Surrogate-model predictions

Within ML-estimated HSE06, As at a C site paired with Mo at a C site in 4H-SiC is found to have a binding energy for As_C(+1) + Mo_C(+1) → As_C–Mo_C(+2) of -0.32 eV.
Within ML-predicted HSE06, N on the P sublattice paired with an extra Cl atom between lattice sites at nearest-neighbour distance in zinc-blende InP (space group F-43m) is found to have a E_B (neutral) of 0.64 eV.